Estimates for ideal, clean interfaces

formula, theory, remark, work of separation [J/m²]
PdHg(101) on top of Te(10-10), ML-estimated r²SCAN+rVV10, this method failed a lab check: work of separation, 1
P4/mmm NbRu(110) on R-3m MgB9N(10-11), ML-estimated r²SCAN+rVV10, this method failed a lab check: work of separation, 4.5
Nb5N6(0001) on top of ThRh3(111), ML-estimated r²SCAN+rVV10, -, 2.7
R-3m Ti8C5(01-15) on Cmmm Ta5B6(010), ML-estimated r²SCAN+rVV10, -, 4.5
Mo2N(101) on top of SrSe(100), ML-estimated r²SCAN+rVV10, this method failed a lab check: work of separation, 1.6
HfSi2(010) on top of Lu2O3(100), ML-estimated r²SCAN+rVV10, this method failed a lab check: work of separation, 1.6
I41/amd TiO2(112) on F-43m BeSe(110), ML-estimated r²SCAN+rVV10, -, 1.1
CrB(010) on top of NaRhO2(10-14), ML-estimated r²SCAN+rVV10, this method failed a lab check: work of separation, 2.9
HfS2(0001) on top of SrS(100), ML-estimated r²SCAN+rVV10, -, 0.4
Ir4Si5(10-1) on top of NbTe2(20-1), ML-estimated r²SCAN+rVV10, -, 1.1
LaPd3(110) on top of Th3P4(110), ML-estimated r²SCAN+rVV10, this method failed a lab check: work of separation, 2.7
Pm-3m TiIr3(100) on Pnma ZrPtGe(001), ML-estimated r²SCAN+rVV10, -, 4.7
P4/mmm NbIr(100) on C2/m Sc2Si2O7(110), ML-estimated r²SCAN+rVV10, this method failed a lab check: work of separation, 1.6
Nb3Te4(10-10) on top of Pb(100), ML-estimated r²SCAN+rVV10, -, 1
WB(001) on top of Ti2O3(0001), ML-estimated r²SCAN+rVV10, -, 2.5
TaMoN(001) on top of SiC2N4(100), ML-estimated r²SCAN+rVV10, this method failed a lab check: work of separation, 1.3
Fm-3m La(100) on P-421m AgYTe2(001), ML-estimated r²SCAN+rVV10, this method failed a lab check: work of separation, 1.3
TaB(001) on top of Mo2N(100), ML-estimated r²SCAN+rVV10, -, 4.2
ScPt3(100) on top of Ag3AsS4(010), ML-estimated r²SCAN+rVV10, this method failed a lab check: work of separation, 2.1
Pt2Ge3(100) on top of KBiS2(11-20), ML-estimated r²SCAN+rVV10, this method failed a lab check: work of separation, 1.2
TiAl3(101) on top of InSiTe3(0001), ML-estimated r²SCAN+rVV10, this method failed a lab check: work of separation, 1.4
VRh3(110) on top of Sb2Te2Se(0001), ML-estimated r²SCAN+rVV10, this method failed a lab check: work of separation, 1.9
Nb2GaC(0001) on top of V3Si(111), ML-estimated r²SCAN+rVV10, -, 4.3
NdPO4(001) on top of Pr2O2Te(101), ML-estimated r²SCAN+rVV10, -, 0.9
MgTiO3(01-12) on top of ZrS3(001), ML-estimated r²SCAN+rVV10, -, 0.4
LaMg(100) on top of BaTe3(001), ML-estimated r²SCAN+rVV10, this method failed a lab check: work of separation, 2.5
ScAlO3(001) on top of CaAgAs(10-10), ML-estimated r²SCAN+rVV10, -, 1.1
Bi(0001) on Nb2C(01−12) (anti-CdI2 structure), ML-estimated r²SCAN+rVV10, "this method has passed no lab check, and failed one on pairs that react", 1.9
P4/nmm CaHBr(001) on P-3m1 SrMg2As2(0001), ML-estimated r²SCAN+rVV10, -, 0.3
β-Co(110) on top of NiAs(10-10), ML-estimated r²SCAN+rVV10, -, 3.1
body-centered cubic W(110) on top of Sr2TiO4(110), ML-estimated r²SCAN+rVV10, this method failed a lab check: work of separation, 1.5
Ca(100) on top of MgPd(111), ML-estimated r²SCAN+rVV10, -, 2.5